Machine-learning estimates for possibly hypothetical materials (not first-principles results)

We ran ML-HSE06+SOC on the GaP/AlAs heterojunction, pseudomorphic on Zn₀.₆₈₇₅Cd₀.₃₁₂₅S(001) (remark: this method failed a lab check) and found that its electron barrier from the first layer into the second is -0.20 eV.
When the In₀.₂₅Al₀.₇₅As₀.₃₇₅P₀.₆₂₅/GaAs heterojunction, pseudomorphic on In₀.₅Ga₀.₅As(110) is calculated with ML-HSE06+SOC (remark: this method failed a lab check), the electron barrier from the first layer into the second is -0.55 eV.
When Si0.09375Ge0.90625/Si0.21875Ge0.78125 on GaAs(001) is calculated with ML-HSE06+SOC (remark: this method failed a lab check), the electron barrier from the first layer into the second is -0.01 eV.
When the MgS₁₋ₓSeₓ (x = 0.4375)/Si₀.₄₀₆₂₅Ge₀.₅₃₁₂₅Sn₀.₀₆₂₅ heterojunction, pseudomorphic on GaAs₀.₇₅P₀.₂₅(110) is calculated with ML-HSE06+SOC (remark: this method failed a lab check), the electron barrier from the first layer into the second is -0.47 eV.
When the In₀.₆₂₅Ga₀.₃₇₅As₀.₈₇₅P₀.₁₂₅/In₀.₂₅Al₀.₇₅As₀.₆₂₅Sb₀.₃₇₅ heterojunction, pseudomorphic on GaSb(110) is calculated with ML-HSE06+SOC (remark: this method failed a lab check), the electron barrier from the first layer into the second is 1.02 eV.
We ran ML-HSE06+SOC on the InₓAl₁₋ₓAs (x = 0.75)/In₀.₈₇₅Al₀.₁₂₅As₀.₆₈₇₅P₀.₃₁₂₅ heterojunction, pseudomorphic on InP(001) (remark: this method failed a lab check) and found that its electron barrier from the first layer into the second is -0.04 eV.
We ran ML-HSE06+SOC on the AlₓGa₁₋ₓAs (x = 0.75)/Al₀.₂₅Ga₀.₇₅As₀.₆₂₅Sb₀.₃₇₅ heterojunction, pseudomorphic on Al₀.₄₃₇₅Ga₀.₅₆₂₅As₀.₅₆₂₅Sb₀.₄₃₇₅(110) (remark: this method failed a lab check) and found that its electron barrier from the first layer into the second is -0.11 eV.
We ran ML-HSE06+SOC on the InₓGa₁₋ₓAs (x = 0.1875)/AlP₁₋ₓSbₓ (x = 0.375) heterojunction, pseudomorphic on InP(001) (remark: this method failed a lab check) and found that its electron barrier from the first layer into the second is 0.41 eV.